Surrogate-model predictions

Task: estimate the surrogate r2SCAN+rVV10 result for hexagonal Ru(10-11) on hexagonal MoP(10-11).
Answer: interface separation energy 4.88 J m-2

Task: estimate the surrogate r2SCAN+rVV10 result for cubic Mo3Ge(111) on hexagonal Zr(0001).
Answer: interface separation energy 4.36 J m-2

Q: What does surrogate r2SCAN+rVV10 give for tetragonal TaO2(100) on rhombohedral Al2O3(01-12) (remark: this method failed a lab check: work of separation)?
A: The interface separation energy is 1.1 J m-2.

Q: What does surrogate r2SCAN+rVV10 give for hexagonal Ti2AlC(0001) on orthorhombic ZrGe2(010)?
A: The interface separation energy is 4.92 J m-2.